Estimates from a network trained on simulations for known or invented materials (not first-principles results):

a PdSn4 contact on AlGaAs2(001) was studied in ML-r2SCAN, where its interface energy equals 0.66 J/m².